Learned estimates of DFT results for known or invented materials (not calculations):

We ran ML-HSE06 + SOC on the junction between InGaAs (6.25% In) and ZnMgSe (75% Zn) on Zn<sub>0.875</sub>Cd<sub>0.125</sub>Se(001) (remark: this method failed a lab check) and found that its conduction band offset E<sub>c</sub>(second layer) − E<sub>c</sub>(first layer) is 0.29 eV. When In0.25Al0.75As/InAs0.3125P0.6875 on InP(001) is calculated with ML-HSE06 + SOC (remark: this method failed a lab check), the conduction band offset E<sub>c</sub>(second layer) − E<sub>c</sub>(first layer) is -0.67 eV. We ran ML-HSE06 + SOC on the junction between GaAsSb (37.5% Sb) and InAlP (6.25% In) on InP(001) (remark: this method failed a lab check) and found that its conduction band offset E<sub>c</sub>(second layer) − E<sub>c</sub>(first layer) is -0.09 eV. When the junction between InGaAs (37.5% In) and InAlP (12.5% In) on AlAs<sub>0.0625</sub>P<sub>0.9375</sub>(001) is calculated with ML-HSE06 + SOC (remark: this method failed a lab check), the conduction band offset E<sub>c</sub>(second layer) − E<sub>c</sub>(first layer) is -0.01 eV. When the junction between InAsP (25% P) and In<sub>0.3125</sub>Al<sub>0.6875</sub>As<sub>0.875</sub>P<sub>0.125</sub> on GaSb(001) is calculated with ML-HSE06 + SOC (remark: this method failed a lab check), the conduction band offset E<sub>c</sub>(second layer) − E<sub>c</sub>(first layer) is 0.79 eV. We ran ML-HSE06 + SOC on the junction between GaPSb (62.5% Sb) and SiGe (75% Ge) on Ge(110) (remark: this method failed a lab check) and found that its conduction band offset E<sub>c</sub>(second layer) − E<sub>c</sub>(first layer) is -0.04 eV. When the junction between In<sub>0.625</sub>Ga<sub>0.375</sub>As<sub>0.9375</sub>Sb<sub>0.0625</sub> and InPSb (6.25% Sb) on InP(001) is calculated with ML-HSE06 + SOC (remark: this method failed a lab check), the conduction band offset E<sub>c</sub>(second layer) − E<sub>c</sub>(first layer) is 0.33 eV. When the junction between In<sub>0.1875</sub>Al<sub>0.8125</sub>As<sub>0.8125</sub>Sb<sub>0.1875</sub> and Al<sub>0.125</sub>Ga<sub>0.875</sub>As<sub>0.8125</sub>Sb<sub>0.1875</sub> on GaAs(001) is calculated with ML-HSE06 + SOC (remark: this method failed a lab check), the conduction band offset E<sub>c</sub>(second layer) − E<sub>c</sub>(first layer) is 0.02 eV. We ran ML-HSE06 + SOC on the junction between In<sub>0.375</sub>Ga<sub>0.625</sub>As<sub>0.8125</sub>P<sub>0.1875</sub> and InAlP (87.5% In) on InP(001) (remark: this method failed a lab check) and found that its conduction band offset E<sub>c</sub>(second layer) − E<sub>c</sub>(first layer) is 0.37 eV. When the junction between In<sub>0.625</sub>Ga<sub>0.375</sub>As<sub>0.625</sub>P<sub>0.375</sub> and InAlP (62.5% In) on GaAs(001) is calculated with ML-HSE06 + SOC (remark: this method failed a lab check), the conduction band offset E<sub>c</sub>(second layer) − E<sub>c</sub>(first layer) is 0.59 eV. We ran ML-HSE06 + SOC on the junction between In<sub>0.0625</sub>Al<sub>0.625</sub>Ga<sub>0.3125</sub>As<sub>0.8125</sub>P<sub>0.1875</sub> and AlAsP (81.25% P) on In<sub>0.125</sub>Al<sub>0.875</sub>As(001) (remark: this method failed a lab check) and found that its conduction band offset E<sub>c</sub>(second layer) − E<sub>c</sub>(first layer) is -0.47 eV. When the junction between Ge and In<sub>0.25</sub>Al<sub>0.75</sub>As<sub>0.375</sub>P<sub>0.625</sub> on InP(001) is calculated with ML-HSE06 + SOC (remark: this method failed a lab check), the conduction band offset E<sub>c</sub>(second layer) − E<sub>c</sub>(first layer) is 0.32 eV. We ran ML-HSE06 + SOC on the junction between In<sub>0.25</sub>Ga<sub>0.75</sub>As<sub>0.6875</sub>Sb<sub>0.3125</sub> and GaAsSb (25% Sb) on InP(001) (remark: this method failed a lab check) and found that its conduction band offset E<sub>c</sub>(second layer) − E<sub>c</sub>(first layer) is 0.06 eV. We ran ML-HSE06 + SOC on the junction between AlAsP (25% P) and HgMgSe (31.25% Hg) on In<sub>0.47</sub>Al<sub>0.53</sub>As(001) (remark: this method failed a lab check) and found that its conduction band offset E<sub>c</sub>(second layer) − E<sub>c</sub>(first layer) is -0.43 eV. We ran ML-HSE06 + SOC on the junction between SiGe (15.625% Ge) and SiGe (96.875% Ge) on GaAs(001) (remark: this method failed a lab check) and found that its conduction band offset E<sub>c</sub>(second layer) − E<sub>c</sub>(first layer) is 0.60 eV. We ran ML-HSE06 + SOC on the junction between In<sub>0.25</sub>Al<sub>0.3125</sub>Ga<sub>0.4375</sub>As<sub>0.6875</sub>Sb<sub>0.3125</sub> and AlAs on InP(001) (remark: this method failed a lab check) and found that its conduction band offset E<sub>c</sub>(second layer) − E<sub>c</sub>(first layer) is 0.05 eV. We ran ML-HSE06 + SOC on Si0.125Ge0.875/In0.3125Al0.0625Ga0.625P on GaAs(110) (remark: this method failed a lab check) and found that its conduction band offset E<sub>c</sub>(second layer) − E<sub>c</sub>(first layer) is 0.31 eV. We ran ML-HSE06 + SOC on the junction between InAs and InAsP (62.5% P) on InP(001) (remark: this method failed a lab check) and found that its conduction band offset E<sub>c</sub>(second layer) − E<sub>c</sub>(first layer) is 0.30 eV. We ran ML-HSE06 + SOC on the junction between GaSb and AlGaSb (37.5% Al) on InAs(110) (remark: this method failed a lab check) and found that its conduction band offset E<sub>c</sub>(second layer) − E<sub>c</sub>(first layer) is 0.24 eV. We ran ML-HSE06 + SOC on the junction between Zn<sub>0.125</sub>Cd<sub>0.8125</sub>Mg<sub>0.0625</sub>Te and Cd<sub>0.6875</sub>Mg<sub>0.3125</sub>S<sub>0.1875</sub>Te<sub>0.8125</sub> on CdTe(001) (remark: this method failed a lab check) and found that its conduction band offset E<sub>c</sub>(second layer) − E<sub>c</sub>(first layer) is -0.03 eV. When the junction between ZnSTe (12.5% Te) and GaAs on GaAs<sub>0.6875</sub>Sb<sub>0.3125</sub>(001) is calculated with ML-HSE06 + SOC (remark: this method failed a lab check), the conduction band offset E<sub>c</sub>(second layer) − E<sub>c</sub>(first layer) is -0.24 eV. We ran ML-HSE06 + SOC on ZnO/In0.0625Al0.875Ga0.0625N on In0.0625Ga0.9375N(10−10) (remark: this method failed a lab check) and found that its conduction band offset E<sub>c</sub>(second layer) − E<sub>c</sub>(first layer) is 1.12 eV. When InSb/GaP0.25Sb0.75 on GaSb(001) is calculated with ML-HSE06 + SOC (remark: this method failed a lab check), the conduction band offset E<sub>c</sub>(second layer) − E<sub>c</sub>(first layer) is -0.05 eV. We ran ML-HSE06 + SOC on the junction between ZnSe and InAlP (75% In) on In<sub>0.1875</sub>Ga<sub>0.8125</sub>As(001) (remark: this method failed a lab check) and found that its conduction band offset E<sub>c</sub>(second layer) − E<sub>c</sub>(first layer) is 0.08 eV.